Machine-learning estimates, not calculations

compound  system  functional  binding energy for C_N(-1) + C_Si(-2) → C_N–C_Si(-3) [eV]
β-Si3N4  complex of a carbon atom occupying a nitrogen site and carbon replacing a silicon atom  ML-HSE06  0.03